C12H14N4O5 in P-1 by ML-r2SCAN meta-GGA -> electronic contribution to the dielectric constant 2.99
In0.8125Ga0.1875As/InP0.8125Sb0.1875 heterojunction grown on In0.125Al0.875Sb(001) by ML-HSE06 + spin-orbit coupling (remark: this method failed a lab check) -> band offset VBM(In0.8125Ga0.1875As) − VBM(InP0.8125Sb0.1875) 0.06 eV
La3Rh2IrGa3 in P-6, no. 174, (20-21) face by ML-DFT-LDA -> surface energy per unit area 1.27 J/m^2
Al0.5625Ga0.4375As0.9375P0.0625/AlAs0.625Sb0.375 heterojunction grown on GaAs(001) by ML-HSE06 + spin-orbit coupling (remark: this method failed a lab check) -> band offset VBM(Al0.5625Ga0.4375As0.9375P0.0625) − VBM(AlAs0.625Sb0.375) -0.50 eV
Mo (110)/LiGaO2 (100) by ML-r2SCAN+rVV10 with HSE06 band edges -> electron injection barrier 1.15 eV
amorphous Ta59Al31Si10 oxide by ML-r2SCAN+rVV10 (remark: a learned potential made the glass) -> Young's modulus 93 GPa
Mn2BiY in Fm-3m, no. 225, (3 3 1) face by ML-r2SCAN meta-GGA -> work function 3.49 eV
Sr3Mn8NiN7 in Pmn21, no. 31, (0 1 0) face by ML-r2SCAN meta-GGA -> work function 2.77 eV
2L-Zr5As2S4 by ML-r2SCAN+rVV10 (remark: this method failed a lab check) -> W_sep 0.378 J/m^2
2L-ThNI by ML-r2SCAN+rVV10 (remark: this method failed a lab check) -> W_sep 0.277 J/m^2
LuAg2Cu3 in P6/mmm, no. 191, (30-31) face by ML-r2SCAN+rVV10 -> surface energy per unit area 1.60 J/m^2
Mn3IrTe8 in R-3m, neutral Mn vacancy, Mn-rich by ML-r2SCAN meta-GGA -> defect formation energy 2.42 eV
LaAlO3 in R-3c, no. 167 by ML-r2SCAN meta-GGA (remark: without LO-TO splitting) -> highest Γ-point phonon frequency 759 cm⁻¹
Al4TlGe2Te4Se3 in P-1, no. 2, pair of Ge_Te and Te_Ge antisite defects, charge: 0 by ML-r2SCAN+rVV10 -> formation energy of a close antisite pair 1.56 eV
Sr4Ta2AlGa3Ni7 in R-3m, no. 166 by ML-r2SCAN meta-GGA -> resistivity ρ at 300 K 72 μΩ cm
PtTe–1L-PtTe2 interface by ML-r2SCAN+rVV10 with HSE06 band edges (remark: this method failed a lab check) -> electron injection barrier 0.79 eV